Surrogate-model predictions

Compound & Functional & Remark & Interfacial work of separation [J/m²] \\
\hline
Fd-3m SrPd2(110) on P-3m1 Ti2O(01-11) & ML-estimated r2SCAN+rVV10 & - & 2.5 \\
AuSn$_4$(010)/CrSBr(001) & ML-estimated r2SCAN+rVV10 & this method failed a lab check: work of separation & 0.2 \\
ZrRh$_3$(110)/Rb$_2$HgO$_2$(001) & ML-estimated r2SCAN+rVV10 & this method failed a lab check: work of separation & 0.4 \\
Rh$_2$P(100)/WN(10-10) & ML-estimated r2SCAN+rVV10 & - & 3.1 \\